Estimated by a model fitted to DFT

{"formula": "α-Pt2Si (100)/rhombohedral CaPtF6 (01-12) junction", "xc": "estimated r2SCAN+rVV10", "remark": "this method failed a lab check: work of separation", "work of interfacial separation [J m⁻²]": 0.7}
{"formula": "Pt (111) on Sr-terminated SrZrO3 (010) (orthorhombic perovskite structure)", "xc": "estimated r2SCAN+rVV10", "remark": "this method failed a lab check: a work of adhesion's change between two substrates", "work of separation (WoS) [J m⁻²]": 1.22}
{"formula": "Im-3m Ta(110) on Pnma BaI2(001)", "xc": "estimated r2SCAN+rVV10", "remark": "this method failed a lab check: work of separation", "work of interfacial separation [J m⁻²]": 0.75}
{"formula": "tetragonal FePt (101)/orthorhombic GdAlO3 (110) junction", "xc": "estimated r2SCAN+rVV10", "remark": "this method failed a lab check: work of separation", "work of interfacial separation [J m⁻²]": 1.23}
{"formula": "cubic LuPd (110)/tetragonal Ta2Si (101) junction", "xc": "estimated r2SCAN+rVV10", "work of interfacial separation [J m⁻²]": 3.01}
{"formula": "Ag (111) on CaMoO4 (001) (scheelite structure)", "xc": "estimated r2SCAN+rVV10", "remark": "this method failed a lab check: a work of adhesion's change between two substrates", "work of separation (WoS) [J m⁻²]": 0.5}
{"formula": "tetragonal Ni3P (100)/B2 VTc (100) junction", "xc": "estimated r2SCAN+rVV10", "work of interfacial separation [J m⁻²]": 5.31}
{"formula": "cubic VN (100)/cubic Si (100) junction", "xc": "estimated r2SCAN+rVV10", "remark": "this method failed a lab check: work of separation", "work of interfacial separation [J m⁻²]": 1.57}
{"formula": "hexagonal Re (0001)/trigonal Ti6O (0001) junction", "xc": "estimated r2SCAN+rVV10", "work of interfacial separation [J m⁻²]": 5.48}
{"formula": "Ta(110) on Mo2C(110) (ζ-Fe2N structure)", "xc": "estimated r2SCAN+rVV10", "remark": "this method has passed no lab check, and failed one on pairs that react", "work of separation (WoS) [J m⁻²]": 4.7}
{"formula": "hexagonal K3P (0001)/orthorhombic BaTiO3 (100) junction", "xc": "estimated r2SCAN+rVV10", "work of interfacial separation [J m⁻²]": 0.85}
{"formula": "trigonal CaIr2P2 (10-10)/SnSe (100) (Pnma) junction", "xc": "estimated r2SCAN+rVV10", "work of interfacial separation [J m⁻²]": 1.09}
{"formula": "orthorhombic Pd7Se4 (110)/orthorhombic P (010) junction", "xc": "estimated r2SCAN+rVV10", "remark": "this method failed a lab check: work of separation", "work of interfacial separation [J m⁻²]": 1.28}
{"formula": "tetragonal CoPt (001)/tetragonal ZnGa2Te4 (100) junction", "xc": "estimated r2SCAN+rVV10", "remark": "this method failed a lab check: work of separation", "work of interfacial separation [J m⁻²]": 1.78}
{"formula": "L12 CuAu3 (110)/cubic SiC2N4 (100) junction", "xc": "estimated r2SCAN+rVV10", "remark": "this method failed a lab check: work of separation", "work of interfacial separation [J m⁻²]": 0.87}
{"formula": "rhombohedral RbLuSe2 (0001)/trigonal CaCd2Sb2 (01-11) junction", "xc": "estimated r2SCAN+rVV10", "work of interfacial separation [J m⁻²]": 0.24}